Estimated by a model fitted to DFT

## TiGe2(111) [Fddd] on an Ir2Si(001) [Pnma] substrate
ML-predicted r2SCAN+rVV10 results
ideal work of separation (W_sep): 3.36 J/m2

## HfTe2(0001) [P-3m1] on a Nb2Se(001) [C2/m] substrate
ML-predicted r2SCAN+rVV10 results
ideal work of separation (W_sep): 0.56 J/m2

## Pm-3m Sr3SnO(100) on P-6m2 WN(10-10)
ML-predicted r2SCAN+rVV10 results
ideal work of separation (W_sep): 1.89 J/m2

## SmRh(110) [Pm-3m] on a TaN(10-11) [P-6m2] substrate
ML-predicted r2SCAN+rVV10 results
ideal work of separation (W_sep): 3.5 J/m2

## BaNb4O6(100) [P4/mmm] on a NbN(10-10) [P-6m2] substrate
ML-predicted r2SCAN+rVV10 results
ideal work of separation (W_sep): 3.88 J/m2

## Er(10-10) [P6_3/mmc] on an YSi2(10-11) [P6/mmm] substrate
ML-predicted r2SCAN+rVV10 results
ideal work of separation (W_sep): 2.56 J/m2

## P63/mmc C(0001) on Cmcm ScSi(001)
ML-predicted r2SCAN+rVV10 results
ideal work of separation (W_sep): 0.42 J/m2

## MoS2(0001) [R3m] on a CdGeAs2(110) [I-42d] substrate
ML-predicted r2SCAN+rVV10 results
ideal work of separation (W_sep): 0.26 J/m2

## TaGe2(0001) [P6_222] on a TiB2(10-11) [P6/mmm] substrate
ML-predicted r2SCAN+rVV10 results
ideal work of separation (W_sep): 3.38 J/m2

## NdOCl(001) [P4/nmm] on a LaCuO2(01-12) [R-3m] substrate
ML-predicted r2SCAN+rVV10 results
ideal work of separation (W_sep): 0.65 J/m2

## Pm-3m FeCo(110) on P42/mnm Bi2MgO6(110)
ML-predicted r2SCAN+rVV10 results
remark: this method failed a lab check: work of separation
ideal work of separation (W_sep): 4.68 J/m2

## Mo5Si3(100) [I4/mcm] on a Ba2HfS4(001) [I4/mmm] substrate
ML-predicted r2SCAN+rVV10 results
remark: this method failed a lab check: work of separation
ideal work of separation (W_sep): 1.49 J/m2